| formula | space group | case | functional | F adsorption energy (HSE06) [eV] |
|---|---|---|---|---|
| Nb4MoSn2Si | I4/mcm, #140 | (110) slab | an ML model of the study of adsorption in HSE06 (starting from r2SCAN's structures) | -1.6 |